Estimated by a model fitted to DFT

Crystal & Theory & Remark & Work of separation per unit area [J/m²] \\
\hline
I4/mmm Gd2BiO2(001) on P2/c InTaO4(110) & estimated r2SCAN+rVV10 & this method failed a lab check: work of separation & 3.27 \\